PdNi2Ag (P4/mmm) by ML-r²SCAN → interband ε2 (1 eV) 38.0
CaLa$_{2}$Zn$_{2}$ (P4/mbm, tetragonal) by ML-r²SCAN → interband ε2 (1 eV) 40.5
Ag$_{3}$Ca$_{13}$ (Amm2, orthorhombic) by ML-r²SCAN → interband ε2 (1 eV) 20.1
Ba2LuCrO6 (Fm-3m) by ML-r²SCAN → interband ε2 (1 eV) 1.59